Output of a DFT surrogate for possibly hypothetical materials (not first-principles results).

* orthorhombic GeAsSe(001) on a PaS(101) (Pnnm) substrate: ML-r2SCAN+rVV10 (remark: this method failed a lab check) work of separation 1.65 J/m²
* Pnma YCuS2(100) on F-43m InP(110): ML-r2SCAN+rVV10 (remark: this method failed a lab check) work of separation 0.60 J/m²
* tetragonal BaTiO3(110) on a cubic LaAlO3(110) substrate: ML-r2SCAN+rVV10 (remark: this method failed a lab check) work of separation 3.21 J/m²
* hexagonal BeO(0001)A on a trigonal BaMg2Bi2(0001) substrate: ML-r2SCAN+rVV10 (remark: this method failed a lab check) work of separation 1.35 J/m²
* hexagonal AlN(0001)A on a chalcopyrite MgGeAs2(110) substrate: ML-r2SCAN+rVV10 (remark: this method failed a lab check) work of separation 2.18 J/m²
* tetragonal FePd(100) on a tetragonal WO3(001) substrate: ML-r2SCAN+rVV10 (remark: this method failed a lab check) work of separation 1.58 J/m²
* monoclinic Pb2O3(100) on a cubic SrTiO3(100) substrate, lattice match 4: ML-r2SCAN+rVV10 (remark: this method failed a lab check) work of separation 0.99 J/m²
* Fm-3m CaF2(111) on P63/mmc K3Sb(0001): ML-r2SCAN+rVV10 (remark: this method failed a lab check) work of separation 0.20 J/m²
* α-Li2O(111) on an orthorhombic Cu3Sn(001) substrate: ML-r2SCAN+rVV10 (remark: this method failed a lab check) work of separation 0.61 J/m²
* cubic SrMg(100) on a cubic ScPt3(110) substrate, lattice match 4: ML-r2SCAN+rVV10 (remark: this method failed a lab check) work of separation 3.72 J/m²
* cubic C(100) on a cubic GaSb(100) substrate: ML-r2SCAN+rVV10 (remark: this method failed a lab check) work of separation 3.09 J/m²
* trigonal SrZn2As2(10-11) on a rhombohedral Bi2Te3(0001) substrate: ML-r2SCAN+rVV10 (remark: this method failed a lab check) work of separation 0.40 J/m²
* tetragonal K2MgH4(001) on a trigonal SiO2(01-11) substrate: ML-r2SCAN+rVV10 (remark: this method failed a lab check) work of separation 1.24 J/m²
* bct In(101) on a RuBi(11-20) (P-6m2) substrate: ML-r2SCAN+rVV10 (remark: this method failed a lab check) work of separation 1.73 J/m²
* cubic TiC(100) on a cubic LiCl(100) substrate: ML-r2SCAN+rVV10 (remark: this method failed a lab check) work of separation 0.40 J/m²
* Fm-3m LiCl(100) on P63mc MoN(10-11): ML-r2SCAN+rVV10 (remark: this method failed a lab check) work of separation 0.88 J/m²